# Predictions of a model fitted to DFT

La$_{12}$Ni$_{2}$Ir$_{5}$ (C2/m) / ML-DFT-PBEsol / electron-phonon resistivity at 300 K: 148 μΩ cm
Ba2Sc2O5 (Ima2), (011) surface / ML-RPBE / RPBE ΔE$_{ads}$(*N): 1.48 eV
P63/m Nb3S4(10-10) on I4/mmm Sr2TiO4(001), fit 2 / ML-r2SCAN+rVV10 with HSE06 band edges (remark: this method failed a lab check) / Schottky barrier Φ$_{n}$: 0.25 eV
Y$_{11}$Al$_{2}$In$_{2}$Ga$_{6}$ (P6$_{3}$/mmc) / ML-DFT (r2SCAN) / plasma frequency ω$_{p}$: 1.64 eV
YSnAu$_{3}$F$_{15}$ (P2$_{1}$) / ML-DD-RSH-CAM with spin-orbit coupling / estimated energy band gap: 5.33 eV
amorphous Lu78Al11Zn5La6 oxide / ML-r2SCAN+rVV10 (remark: a learned potential made the glass) / energy of formation ΔE$_{f}$: -3.58 eV atom⁻¹
NbB2 on diamond(001) / ML-r2SCAN with HSE06 band edges (remark: this method failed a lab check) / Schottky barrier Φ$_{n}$: 4.31 eV
BaGa$_{2}$Sn$_{2}$ (P4/nmm), pair of Sn_Ga and Ga_Sn antisite defects, charge: 0 / ML-DFT (r2SCAN) / formation energy of a pair of neighbouring anti-site defects: 0.44 eV
RbCeMnS$_{3}$ (Cmcm) / ML-r2SCAN+rVV10 / estimated energy band gap: 0.64 eV
Ni16Mo7Ir8Pd (Cc) / ML-DFT (r2SCAN) / plasma frequency ω$_{p}$: 2.28 eV
LiSiBiS$_{2}$O$_{5}$ (P2$_{1}$) / ML-DFT (r2SCAN) / m$_{e}$*: 1.04 m0
amorphous SiCaO$_{x}$N$_{y}$ (Si:Ca = 80:20, O:N = 27:73) / ML-r2SCAN+rVV10 (remark: a learned potential made the glass) / energy of formation ΔE$_{f}$: -1.66 eV atom⁻¹
MnOC₂ (P4/mmm, No. 123), paired O-on-Mn and Mn-on-O antisites, charge: 0 / ML-DFT (r2SCAN) / formation energy of a pair of neighbouring anti-site defects: 4.69 eV
TiIr (Pmma), pair of Ir_Ti and Ti_Ir antisite defects, charge: 0 / ML-DFT (r2SCAN) / formation energy of a pair of neighbouring anti-site defects: 1.94 eV
Cu$_{3}$Sc$_{2}$AlO$_{6}$ (R$\bar{3}$c) / ML-DFT (r2SCAN) / static relative permittivity: 11.9
IrO2 on Si(110) / ML-r2SCAN with HSE06 band edges (remark: this method failed a lab check) / Schottky barrier Φ$_{n}$: 0.46 eV
CaIn2O4 (Pnma) / ML-r2SCANh / estimated energy band gap: 3.54 eV
CaSnF$_{4}$ (P4/nmm) / ML-hybrid DFT (HSE06) / clamped-ion dielectric permittivity ε(∞): 2.98
Ba3GeS (Pnma), (001) surface, from the bulk band edges / ML-hybrid DFT (HSE06) / E$_{vac}$ − E$_{VBM}$: 1.92 eV
Zn$_{26}$SnS$_{27}$ (F$\bar{4}$3m), $\mathrm{Sn_{i}}$ defect / ML-r2SCAN+rVV10 with HSE06 band edges (remark: further charges may be stable) / ε(0/1+) − E$_{v}$: 1.01 eV
K$_{2}$In$_{2}$RuO$_{6}$ (C2/m) / ML-DFT (r2SCAN) / hole effective mass: 3.8 m0
Ba(OH)$_{2}$·3H$_{2}$O (Pnma) / ML-r2SCAN+rVV10 / m$_{e}$*: 0.49 m0
Pm$\bar{3}$m BaNbO$_{3}$(111)/C2/c ZnSiO$_{3}$(100) / ML-r2SCAN+rVV10 with HSE06 band edges (remark: this method failed a lab check) / Schottky barrier Φ$_{n}$: 0.71 eV
β-Ga$_{0.75}$Al$_{1.25}$O$_{3}$/β-Al$_{1.5}$In$_{0.25}$Ga$_{0.25}$O$_{3}$ heterojunction, ($\bar{2}$01) orientation, at the in-plane lattice constant of β-Ga$_{2}$O$_{3}$ / an ML model of a dielectric-dependent hybrid + spin-orbit coupling (remark: this method failed a lab check) / barrier height for electrons going from the first layer to the second layer: 0.00 eV
La$_{2}$(SO$_{4}$)$_{3}$ (C2/c) / ML-DFT (r2SCAN) / m$_{e}$*: 36 m0
Rb4V2O (Fd-3m) / ML-DFT (r2SCAN) / formation energy: -0.39 eV atom⁻¹
Er6InSi2 (Immm) / ML-DFT (r2SCAN) / bulk modulus: 67 GPa
AgFe on amorphous HfSiO4 / ML-DFT (r2SCAN) (remark: a learned potential made the glass) / work of separation with slabs frozen at the interface geometry: 0.30 J m-2
amorphous Bi$_{36}$Ti$_{64}$ / ML-DFT (r2SCAN) (remark: a learned potential made the glass) / density: 7.64 g/cm^3
Mn$_{4}$BiSbTe$_{4}$Rh$_{3}$ (P$\bar{6}$m2) / ML-DFT (r2SCAN) / modulus of rigidity (G): 33.1 GPa
MoNb3AlP4 (Cm) / ML-r2SCAN+rVV10 / formation energy: -0.81 eV atom⁻¹
Sr$_{4}$RuH$_{10}$ (Cmmm) / ML-hybrid DFT (HSE06) / estimated energy band gap: 3.15 eV